Machine-learning estimates for known or invented materials:

Calculations on ScAl3/ZnO(0001) with ML-r2SCAN with HSE06 band edges (remark: this method failed a lab check) yield an electron barrier of -0.62 eV.

Calculations on Cu/AlGaN2(000-1) with ML-r2SCAN with HSE06 band edges (remark: this method failed a lab check) yield an electron barrier of 2.81 eV.

Calculations on TaV2/Si(001) with ML-r2SCAN with HSE06 band edges (remark: this method failed a lab check) yield an electron barrier of 0.44 eV.

With ML-r2SCAN with HSE06 band edges, we obtain for PtIn2/Ge(111) (remark: this method failed a lab check) an electron barrier of 0.71 eV.

With ML-r2SCAN with HSE06 band edges, we obtain for MgGa2/Si(001) (remark: this method failed a lab check) an electron barrier of 0.39 eV.

Calculations on TaSn2/GaAs(001) with ML-r2SCAN with HSE06 band edges (remark: this method failed a lab check) yield an electron barrier of 0.77 eV.

With ML-r2SCAN with HSE06 band edges, we obtain for Nb3Pt/Ge(001) (remark: this method failed a lab check) an electron barrier of 0.51 eV.

With ML-r2SCAN with HSE06 band edges, we obtain for TaB on In2AsP(001) (remark: this method failed a lab check) an electron barrier of 0.06 eV.

Calculations on Pt5Ga3/GaN(000-1) with ML-r2SCAN with HSE06 band edges (remark: this method failed a lab check) yield an electron barrier of 1.26 eV.

Calculations on V2C/GaP(001) with ML-r2SCAN with HSE06 band edges (remark: this method failed a lab check) yield an electron barrier of 1.12 eV.

With ML-r2SCAN with HSE06 band edges, we obtain for PtSn on AlGaN2(0001) (remark: this method failed a lab check) an electron barrier of 1.86 eV.

With ML-r2SCAN with HSE06 band edges, we obtain for PdSi on AlN(10-10) (remark: this method failed a lab check) an electron barrier of 2.55 eV.